Rough figures, taken from calculations and perturbed at random

Task: estimate the approximate HSE06 result for the Be_Al-Be_Al pair in wurtzite AlN (remark: the host may rearrange around Be_Al–Be_Al(+1)).
Answer: association energy for Be_Al(0) + Be_Al(0) + h⁺ → Be_Al–Be_Al(+1) 1.03 eV

Q: What does approximate HSE06 give for N on O's site next to Ti on Hf's site in o-HfO2 (space group Pca21)?
A: The binding energy (positive if they attract) (Fermi level at mid-gap) is 0.03 eV.

Q: What does approximate HSE06 give for one As atom in place of a host Si atom with substitutional Ga on the Si site as its nearest neighbour in Si-I?
A: The stabilization energy of the pair in As_Si(+1) + Ga_Si(-1) → As_Si–Ga_Si(0) is 0.45 eV.

Q: What does approximate HSE06 give for N at a C site paired with interstitial N in 4H-SiC (remark: N_i can rearrange into a lower defect)?
A: The binding energy (positive if they attract) (N_C(+1) + N_i(-1) → N_C–N_i(0)) is 1.71 eV.

Q: What does approximate HSE06 give for the C_Al-Zn_Al complex in corundum (Al2O3)?
A: The energy released by the reaction C_Al(+1) + Zn_Al(0) → C_Al–Zn_Al(+1) is 0.87 eV.

Q: What does approximate HSE06 give for a Nb atom occupying a Zr site beside N substituting for O in monoclinic ZrO2 (remark: N_O–Nb_Zr(+6) may not be converged)?
A: The energy gain upon N_O(+5) + Nb_Zr(+1) → N_O–Nb_Zr(+6) is -0.73 eV.

Q: What does approximate HSE06 give for the nearest-neighbour pair of Al occupying one Si site and an interstitial H atom in α-quartz SiO2 (remark: Al_Si–H_i(-2) is lower with its parts further apart)?
A: The energy lowering upon pairing, Al_Si(-1) + H_i(-1) → Al_Si–H_i(-2) is -1.16 eV.